These calculated values have been blurred a little, so none is exact.

Property: segregation energy per defect; system: a (10-14) GB in Ru missing one atom each at its spacious site and its tight site; approximate r2SCAN (Ansatz, on a learned potential's structure, mesh ang: 32) value: about -1.59 eV.
With exchange and correlation described by approximate r2SCAN+rVV10 with HSE06 band edges, the electron barrier from the lower sheet into the upper for a CF/WSe2 van der Waals heterostructure is about -0.53 eV.
As for the (C_Ga + N_i) complex in wurtzite gallium mononitride (P63mc), the transition level above valence band (+1/0) with approximate HSE06 comes out at 1.41 eV.
Applied to the CaSnO3/KTaO3 heterojunction grown on CaSnO3(001), approximate dielectric-dependent hybrid + SOC gives the hole barrier from the first layer into the second as -0.5 eV.
The value we adopt for the approximate r²SCAN energy relative to the main interface site (in place of Ga, in the second atomic layer of In0.5Ga0.5P) of Ge in place of Al, Ga or In at the interface of In0.5Al0.5P on In0.5Ga0.5P(001) (1.55×10¹⁴ per cm²) is 0.1 eV.
Based on approximate HSE06, the binding energy (positive if they attract) (between neutral defects) for Mn on Ga's site next to interstitial Li in wurtzite GaN (P63mc) is estimated at about 2.14 eV.
We consider the (Ga_Si + In_Si) complex in c-elemental silicon, for which the approximate HSE06 binding energy (positive if they attract) (between neutral defects) is 1.26 eV.
Approximate HSE06 top of the highest hop in which the guest moves for diffusion of O-site F via O vacancies in rutile titanium(IV) oxide (P42/mnm, 3+ charge state) (remark: The guest and the vacancy have formal charges of one sign, so they may repel, and be kept together only by the definition): about 1.15 eV.
Using approximate r²SCAN, we find that the segregation energy (from the interior of Si) for O as an interstitial at the interface of GaP on Si(001) (0.84×10¹⁴ per cm²) is about -0.2 eV.
For the Ga0.4375In0.5625Sb/Al0.625In0.375Sb heterojunction grown on InAs0.25Sb0.75(001) (remark: a layer has next to no gap), approximate HSE06 + SOC gives the electron barrier from the first layer into the second as 0.69 eV.
Our approximate HSE06 estimate of the binding energy (positive if they attract) (between neutral defects) for C on O's site next to C on O's site in monoclinic ZrO2 (P21/c) (remark: a level of C_O–C_O may be missing) is about 4.74 eV.
Entry for Re on W's site next to a vacancy of Se in 2H-WSe2 (P63/mmc): approximate HSE06 transition level above valence band (0/-1) = 0.9 eV.
We consider the trigonal BaMg2Bi2(10-11)/cubic antiperovskite Ca3PN(100) interface, for which the approximate r2SCAN+rVV10 with HSE06 band edges valence offset (film less substrate) is about -0.15 eV.
